Estimated by a model fitted to DFT

| Formula | Method | Remark | Interfacial work of separation [J/m^2] |
|---|---|---|---|
| K3As(0001) on an ilmenite-type CaSnO3(0001) substrate | ML-predicted r2SCAN+rVV10 | - | 1.32 |
| Fe3Si(110) on a Zr5Ge3(10-10) substrate | ML-predicted r2SCAN+rVV10 | - | 3.61 |
| P63/mmc AuSn(10-10) on P21212 Pd7Se4(110) | ML-predicted r2SCAN+rVV10 | - | 2.07 |
| P6/mmm ZrB2(10-11) on F-43m AgI(110) | ML-predicted r2SCAN+rVV10 | this method failed a lab check: work of separation | 1.15 |
| Gd3BiO3(20-1) on a CdCl2(0001) substrate | ML-predicted r2SCAN+rVV10 | - | 1.11 |
| BaZrO3(100) on a cubic CdSe(110) substrate | ML-predicted r2SCAN+rVV10 | - | 0.66 |
| Fd-3m Si(110) on P-4m2 AlInP2(100) [zincblende (110)] | ML-predicted r2SCAN+rVV10 | - | 2.54 |
| R-3m B6As(10-11) on I4/mmm Sr2ZnN2(110) | ML-predicted r2SCAN+rVV10 | - | 1.68 |
| ThCl4(100) on a Cu2CdSnTe4(101) substrate | ML-predicted r2SCAN+rVV10 | - | 0.22 |
| Al(111) on an YPt2(111) substrate | ML-predicted r2SCAN+rVV10 | - | 3.82 |
| PdCoO2(01-12) on an Ag(111) substrate | ML-predicted r2SCAN+rVV10 | - | 1.61 |
| In(101) on an AlAs(100) substrate | ML-predicted r2SCAN+rVV10 | this method failed a lab check: work of separation | 1.07 |
| Ni3Si(110) on a Mg(10-10) substrate | ML-predicted r2SCAN+rVV10 | - | 3.22 |
| Rb2PtCl6(110) on a HfGeTe4(010) substrate | ML-predicted r2SCAN+rVV10 | - | 0.14 |
| ε-GaSe(0001) on a Bi2O2S(011) substrate | ML-predicted r2SCAN+rVV10 | - | 0.29 |
| RuAl(110) on a PrMg2(110) substrate | ML-predicted r2SCAN+rVV10 | - | 3.3 |